Estimated by a model fitted to DFT

* P42/mnm RuO2(101) on Pm-3m TmIn3(100): ML-estimated r2SCAN+rVV10 work of separation per unit area 3.03 J m-2
* ruthenium(10-10) deposited on YZn(110): ML-estimated r2SCAN+rVV10 work of separation per unit area 3.99 J m-2
* copper(111) deposited on FeNi(001): ML-estimated r2SCAN+rVV10 work of separation per unit area 3.39 J m-2
* palladium(100) deposited on HfMo$_2$(100): ML-estimated r2SCAN+rVV10 work of separation per unit area 5.33 J m-2
* vanadium aluminum carbide (0001) deposited on VTc(100): ML-estimated r2SCAN+rVV10 work of separation per unit area 5.42 J m-2
* silver(111) deposited on pentatungsten trisilicide (101) (W5Si3 type): ML-estimated r2SCAN+rVV10 (remark: this method has passed no lab check, and failed one on pairs that react) interface separation energy 2.54 J m-2
* strontium(10-11) deposited on sodium(100): ML-estimated r2SCAN+rVV10 work of separation per unit area 0.56 J m-2
* Pm-3m VRh3(110) on Cc Cu2SiSe3(010): ML-estimated r2SCAN+rVV10 (remark: this method failed a lab check: work of separation) work of separation per unit area 3.44 J m-2
* cubic tantalum nitride (100) deposited on CZTSe(001): ML-estimated r2SCAN+rVV10 (remark: this method failed a lab check: work of separation) work of separation per unit area 1.72 J m-2
* Nb$_3$S$_4$(11-20) deposited on TaNi$_3$(001): ML-estimated r2SCAN+rVV10 work of separation per unit area 1.95 J m-2
* tristrontium silicate (100) deposited on lithium hydroxide (001): ML-estimated r2SCAN+rVV10 work of separation per unit area 0.72 J m-2
* LiC(011) deposited on zinc fluoride (100): ML-estimated r2SCAN+rVV10 work of separation per unit area 0.74 J m-2
* germanium(110) deposited on lanthanum chromite (001): ML-estimated r2SCAN+rVV10 work of separation per unit area 1.51 J m-2
* Pm-3n Nb3Au(100) on I-4 Cu2ZnSnS4(100): ML-estimated r2SCAN+rVV10 (remark: this method failed a lab check: work of separation) work of separation per unit area 3.07 J m-2
* P-3m1 AgScSe2(0001) on I-42d CuInS2(101): ML-estimated r2SCAN+rVV10 work of separation per unit area 0.75 J m-2
* Cmcm YGe(010) on Pnma YF3(010): ML-estimated r2SCAN+rVV10 (remark: this method failed a lab check: work of separation) work of separation per unit area 0.76 J m-2